ML estimates for materials that may not exist (not calculations):

PdMgSb2 [P4/nmm]; ML-r²SCAN; resistivity ρ at 300 K: 33.4 uOhm cm
monoclinic Te2O5 (10-1)/cubic SiC2N4 (110); ML-r2SCAN+rVV10 with HSE06 band edges; valence band discontinuity ΔEv (positive if higher in Te2O5): -0.94 eV
largely disordered Al3Cd on amorphous Al2O3; ML-r²SCAN (remark: a learned potential made the glass); unrelaxed work of adhesion: 1.68 J m⁻²
NaYZr2Se6 [P-1]; ML-GW (G₀W₀@r2SCAN); estimated electronic band gap: 2.11 eV
chalcopyrite-type BeSiP2, silicon on the phosphorus site; ML-r2SCAN with HSE06 band edges (remark: further charges may be stable); (0/+) donor level above the valence band: 0.20 eV
Al (111)/1L PtSe2 contact; ML-r2SCAN+rVV10; rigid work of separation: 0.68 J m⁻²
W (110) on top of Ta-terminated ε-TaN-type TaN (0001); ML-r2SCAN+rVV10 (remark: this method failed a lab check); interfacial work of separation: 6.48 J m⁻²
C9H12N3S [P21]; ML-HSE06; estimated electronic band gap: 3.90 eV
non-crystalline 79SnO2·15SiO2·6ZnO; ML-r²SCAN (remark: a learned potential made the glass); εs: 13.1
InGaAs2 (001)/TiN interface; ML-r²SCAN; energy per unit interface area: 1.65 J m⁻²
amorphous Si61Nb25Sm14 oxide; ML-r²SCAN (remark: a learned potential made the glass); εs: 8.2
Ir5Fe6 [Immm]; ML-r²SCAN; ΔEf: -0.11 eV atom⁻¹